A fitted model's guesses for known or invented materials (not simulated directly)

Q: What does ML-r2SCAN+rVV10 give for glassy iron-selenium (39 at.% Fe and 61 at.% Se) (remark: a learned potential made the glass)?
A: The Young's modulus is 30.8 GPa.

Task: estimate the ML-HSE06 + spin-orbit coupling result for InAs0.75Sb0.25/AlSb on InAs(001) (remark: this method failed a lab check).
Answer: hole barrier from the first layer into the second 0.08 eV

Task: estimate the ML model of the study of a defect (r2SCAN, against HSE06's band edges) result for H_i in tetragonal Ca2SiO4 (I4/mmm) (remark: further charges may be stable).
Answer: defect's formation energy in mid-gap, under the growth that favours it 2.15 eV

Q: What does ML-r2SCAN+U give for CsWF7 (Pa-3)?
A: The energy of formation is -2.97 eV per atom.

Task: estimate the ML-r2SCAN and r2SCAN+rVV10 result for triclinic BaGeB2S6 (P1).
Answer: static permittivity 10.5

Q: What does ML-r2SCAN+rVV10 give for glassy Nb-Ge-Ti-O (cation ratio Nb:Ge:Ti = 67:19:14) (remark: a learned potential made the glass)?
A: The Young's modulus is 68 GPa.

Task: estimate the ML-hybrid DFT (HSE06) result for glassy germanium-antimony-selenium (15 at.% Ge, 33 at.% Sb and 52 at.% Se) (remark: a learned potential made the glass).
Answer: estimated gap without tail states 1.72 eV

Q: What does ML-r2SCAN+rVV10 give for monoclinic SnTiHf2O8 (P2)?
A: The estimated band gap is 3.51 eV.

Task: estimate the ML-HSE06 + spin-orbit coupling result for In0.5Ga0.5As0.9375Sb0.0625/In0.1875Al0.8125P on AlAs(001) (remark: this method failed a lab check).
Answer: hole barrier from the first layer into the second 1.10 eV

Task: estimate the ML-r2SCAN+rVV10 result for monoclinic Bi2MnRb2Te3P2Se6 (P21/c) (at T = 300 K).
Answer: isotopically pure lattice thermal conductivity 0.35 W/(m K)

Q: What does ML-hybrid DFT (HSE06) give for Si on P's site in CdP2 (Pna21) (remark: further charges may be stable)?
A: The transition level above valence band (0/-1) is 0.67 eV.

Q: What does ML-hybrid DFT (HSE06) give for monoclinic Ce3Ac3Rb6Se4S8 (P2/m)?
A: The estimated band gap is 2.89 eV.

Q: What does ML-r2SCAN+rVV10 give for monoclinic MgAgPS4 (Pc)?
A: The mean electron mass is 1.17 electron masses.

Task: estimate the ML-hybrid DFT (HSE06) result for orthorhombic GaDy4Se2 (Cmcm) (remark: 4f levels left out).
Answer: estimated band gap 0.00 eV

Q: What does ML-r2SCAN with HSE06's shift give for amorphous Ni62Ga21Si12P5 oxide (remark: a learned potential made the glass; this method failed a lab check)?
A: The estimated Tauc gap is 4.25 eV.

Task: estimate the ML-r2SCAN+rVV10 result for orthorhombic InSc2Se (Immm).
Answer: plasma frequency 3.49 eV

Task: estimate the ML-r2SCAN+rVV10 result for orthorhombic Ag2InAlSe2S2 (P21212).
Answer: hole mass 1.12 m_e

Task: estimate the ML-DFT (r2SCAN) result for the (0001) face of trigonal Cu2ThTe2 (P-3m1).
Answer: ionization potential 4.65 eV

Q: What does ML-DFT (r2SCAN) give for Cs2N2Cl (C2/m)?
A: The estimated band gap is 0.00 eV.

Task: estimate the ML-r2SCAN+rVV10 result for RbNbSe3 (P21/c).
Answer: bulk modulus 21.9 GPa

Q: What does ML-DFT (r2SCAN) give for a LaS/Ge(110) stack?
A: The interface energy is 0.72 J/m².

Task: estimate the ML-RPBE result for the (103) face of orthorhombic CrZr2Se (Immm).
Answer: adsorption energy of OH by RPBE -1.68 eV

Q: What does ML-DFT (r2SCAN) give for monoclinic W2MgC3 (C2/m)?
A: The bulk modulus is 276 GPa.

Q: What does ML-HSE06 + spin-orbit coupling give for In0.0625Al0.9375Sb/In0.6875Al0.3125As0.875Sb0.125 on InP(001) (remark: this method failed a lab check)?
A: The electron barrier from the first layer into the second is -0.63 eV.